Surrogate-model predictions for possibly hypothetical materials (not first-principles results):

ML-r2SCAN+rVV10 with HSE06 band edges predicts that interstitial H in LaMg3Bi3 (R-3) (remark: further charges may be stable) has an acceptor ionization energy (0/-) of 0.18 eV.
ML-hybrid DFT (HSE06) predicts that a Bi-on-In antisite defect in Bi2 In4 O9 (Pbam) (remark: further charges may be stable) has an acceptor ionization energy (0/-) of 3.23 eV.
ML-r2SCAN+rVV10 with HSE06 band edges predicts that Zr-site Nb in S3 Se1 Zr2 (C2/m) (remark: further charges may be stable) has an acceptor ionization energy (0/-) of 1.25 eV.
ML-hybrid DFT (HSE06) gives Fr-site W in As2 Fr2 In2 O1 (C2/m) (remark: further charges may be stable) an acceptor ionization energy (0/-) of 1.39 eV.
ML-r2SCAN with HSE06 band edges predicts that an O self-interstitial in Al2 Ca1 O4 (P2₁) (remark: further charges may be stable) has an acceptor ionization energy (0/-) of 2.79 eV.
ML-r2SCAN with HSE06 band edges gives a K-on-Th antisite defect in K4 Mo4 O16 Th1 (C2/c) (remark: further charges may be stable) an acceptor ionization energy (0/-) of 1.70 eV.
ML-r2SCAN+rVV10 with HSE06 band edges gives Se-site F in Mg1 Se1 (P6₃mc) (remark: further charges may be stable) an acceptor ionization energy (0/-) of 3.20 eV.
ML-r2SCAN with HSE06 band edges gives Tm-site Mg in O2 Rb1 Tm1 (R3̄m) (remark: further charges may be stable; 4f levels left out) an acceptor ionization energy (0/-) of 1.18 eV.
ML-r2SCAN with HSE06 band edges predicts that N on S's site in CaLaGa3S7 (P21) (remark: further charges may be stable) has an acceptor ionization energy (0/-) of 0.50 eV.
ML-DD-RSH-CAM predicts that O-site I in cuprite Cu₂O (remark: further charges may be stable) has an acceptor ionization energy (0/-) of 1.84 eV.
ML-hybrid DFT (HSE06) predicts that Al-site Zn in Al2 Ge1 Te1 (I4̄2d) (remark: further charges may be stable) has an acceptor ionization energy (0/-) of 0.19 eV.
ML-r2SCAN with HSE06 band edges predicts that S vacancy in IrPS (Pbca) (remark: further charges may be stable) has an acceptor ionization energy (0/-) of 1.92 eV.
ML-hybrid DFT (HSE06) predicts that Al-site Mn in Al1 As1 Cd1 Se1 (R3m) (remark: further charges may be stable) has an acceptor ionization energy (0/-) of 0.47 eV.
ML-r2SCAN with HSE06 band edges predicts that Ge-site Dy in Ge1 O2 (Pbcn) (remark: further charges may be stable; 4f levels left out) has an acceptor ionization energy (0/-) of 1.28 eV.
ML-DD-RSH-CAM gives Si-site B in Ge2 O6 Si1 (C2/c) (remark: further charges may be stable) an acceptor ionization energy (0/-) of 3.99 eV.
ML-hybrid DFT (HSE06) predicts that P-site C in Cd1 Mg1 P4 Si2 (I4̄) (remark: further charges may be stable) has an acceptor ionization energy (0/-) of 0.27 eV.